Source of all values: a machine-learned model estimating the named method's output, not calculations or measurements. Some random noise has been added.

Estimated pair stabilization energy (energy saved by combining two neutral defects into a neutral complex) for interstitial W in the first coordination shell of one As atom in place of a host Sc atom in bixbyite Sc2O3 (ML-estimated HSE06): 2.68 eV.
In the case of the first-neighbour pair formed by substitutional Sb on the As site and Br on the As sublattice in AlAs (F-43m), the association energy (energy released on pairing, with all species neutral) from ML-estimated HSE06 is 0.3 eV.
Result for a single Pt atom replacing Ga adjacent to substitutional Au on the Ga site in Ga2O3, ML-estimated HSE06 level, neutral complex binding energy: 0.2 eV.
For reference, the ML-estimated HSE06 neutral binding energy (referenced to the two isolated neutral defects, positive if pairing is favoured) for the first-neighbour pair formed by one F atom in an interstitial position and the Sb_Ge substitutional defect in GeO2 (P42/mnm) is about 3.4 eV.
Q: What is the ML-estimated HSE06 defect-defect binding energy for the Ge monovacancy and Ru substituting for Ge on neighbouring sites in quartz-type GeO2 (remark: all defects neutral)? A: 3.3 eV.
[ML-estimated HSE06] The neutral-pair binding energy (positive when the pair is more stable than its separate neutral parts) for an extra Fe atom between lattice sites adjacent to Sb on the C sublattice in 3C-SiC is 0.8 eV.
